Learned estimates of DFT results for possibly hypothetical materials

formula  space group  system  method  electron affinity χ [eV]
Au2HgSiS4(110)  Pmn21, #31  from the bulk band edges  ML-r2SCAN meta-GGA  4.52
Ba2Sn2WO9  C2/c  (100) surface, from the bulk band edges  ML-r2SCAN meta-GGA  2.38
YVO4(211)  I41/amd, #141  from the bulk band edges  ML-r2SCAN meta-GGA  4.30
Li3ScF6(010)  P21/c, #14  from the bulk band edges  ML-r²SCAN+rVV10  1.56
RbCON4H(011)  P-1, #2  from the bulk band edges  ML-HSE06 hybrid DFT  1.08
Al2Ge3N4(210)  Pca21, #29  from the bulk band edges  ML-HSE06 hybrid DFT  3.01
N2VAl  Fm-3m  (110) surface, from the bulk band edges  ML-HSE06 hybrid DFT  2.72
BiO2(100)  C2/c, #15  from the bulk band edges  ML-r2SCAN meta-GGA  4.11
CuMo3O8(10-2)  P21/c, #14  from the bulk band edges  ML-HSE06 hybrid DFT  4.95
MnPbF6(01-12)  R-3, #148  from the bulk band edges  ML-r²SCAN+U  6.39
AgCa2InS4(102)  I-42m, #121  from the bulk band edges  ML-HSE06 hybrid DFT  3.00
RbGaCl4(010)  P2/c, #13  from the bulk band edges  ML-r²SCAN+rVV10  2.78
C13H12N4O(100)  P-1, #2  from the bulk band edges  ML-r2SCAN meta-GGA  2.71
AgCa2AlS4(001)  I-42m, #121  from the bulk band edges  ML-HSE06 hybrid DFT  3.09
Mn2HF3(010)  Cmcm, #63  from the bulk band edges  ML-r²SCAN+U  2.36
LiAsF6  R-3  (10-14) surface, from the bulk band edges  ML-HSE06 hybrid DFT  4.02